A machine-learned model estimated all of the following values to approximate the stated functional; they are not calculations or measurements. Some random noise has been added.

If you need the interface segregation energy for the Nb interstitial at the buried interface of Er5Si3-covered Si (111) (remark: an idealized interface), ML-r2SCAN gives -2.6 eV.
The ML-HSE06 Eb for neutral defects (positive if bound) for an Y atom occupying an Al lattice site next to an interstitial Na atom in wurtzite AlN is about 0.8 eV.
Property: trapping energy (energy released when the neutral cluster binds one more neutral interstitial); system: a vacant site bordered by two Zn in substitutional positions in silicon (Si) with an interstitial Al atom attached; ML-HSE06 value: 4.1 eV.
With ML-HSE06, the E_b (neutral pair from neutral constituents, energy released on pairing) for the Cr-Sr pair (Cr_i–Sr_Ga) in zinc-blende GaP (F-43m) is 2.32 eV.
The interfacial dopant segregation energy for the Mg-on-Ge substitution at the interface between amorphous AlLaO3 and Ge (100) (remark: an idealized interface; a learned potential made the glass), according to ML-r2SCAN, is -2.1 eV.
Next is Bi substituting for Si at the interface that Si (110) forms with NiGe (MnP type) (remark: an idealized interface), where ML-r2SCAN puts the bulk-to-interface transfer energy (dopant energy at the best interface site minus that in the semiconductor) at -1.3 eV.
Modelling the Fe–vacancy pair (Fe_Si–V_Si) in diamond cubic Si (Fd-3m, no. 227) with ML-HSE06, one finds that the binding energy (neutral defects, energy cost of separating the pair) is 1.98 eV.
The predicted E_bind (positive means attraction) for neutral pair from neutral constituents for a pair made of niobium replacing titanium and a platinum interstitial defect in tetragonal O₃SrTi (I4/mcm), using ML-HSE06, is 0.7 eV.
Next is an overlayer of Au (111) on TiN (001) with 10.1 atoms/nm² of Cl at the buried interface (remark: this method has passed no lab check, and failed one on pairs that react), where ML-r2SCAN+rVV10 puts the interfacial work of separation (both surfaces relaxed, impurity retained by the one that binds it more strongly) at about 0.6 J m-2.
In ML-r2SCAN+rVV10, the work of separation after relaxation associated with the Fe (110)/Pt-terminated PtCoO2 (0001) interface after the addition of 4.4e14 atoms/cm² of F (remark: this method has passed no lab check, and failed one on pairs that react) is 3.5 J m-2.
Applied to Rh (001) on LaScO3 (100) with H impurities at 3.3e14 cm⁻² between them (remark: this method failed a lab check: a work of adhesion's change between two substrates), ML-r2SCAN+rVV10 gives the work of separation (relaxed separated slabs minus the joined interface, per unit area, with the impurity on its preferred side) as 1.7 J m-2.
The predicted binding energy E_b (positive = bound) for neutral pair from neutral constituents for Ge(Zn)–Sb(O) in ZnO (zinc oxide), using ML-HSE06, is 1.8 eV.
For the total neutral-cluster binding energy for a vacancy whose nearest neighbours include two S and two C in diamond-cubic Ge (Fd-3m), the ML-HSE06 value is 5.2 eV.
Based on ML-r2SCAN, the segregation energy for the H_i defect placed at the TiPt3-on-Si (110) interface (remark: an idealized interface) is estimated at about -0.7 eV.
If ML-HSE06 is used for bromine incorporated on the oxygen sublattice neighboring selenium incorporated on the oxygen sublattice in MgO, the resulting binding energy for neutral defects (energy released on pairing) is -0.1 eV.
System: one B atom in place of a host Ge atom at the amorphous AlLaO3/Ge (100) interface (remark: an idealized interface; a learned potential made the glass); functional: ML-r2SCAN; segregation energy per dopant atom: -2.1 eV.
